Task: estimate the ML-r2SCAN+rVV10 shifted to the HSE06 gap result for NaLiY2WS6 (P1, triclinic).
Answer: onset of direct absorption at 10 per μm 1.98 eV

Task: estimate the ML-DFT (r2SCAN) result for NiSe6Al2 (Fmmm, orthorhombic).
Answer: reflectance (dip in reflectance) 27.7 %

Task: estimate the ML-r2SCAN shifted to the HSE06 gap result for RbLiHfF6 (P-31c).
Answer: birefringence at long wavelengths 0.0063

Task: estimate the ML-r2SCAN+SOC result for Rb3Ca2SbO6 (C2/m).
Answer: valence spin splitting 0.00 meV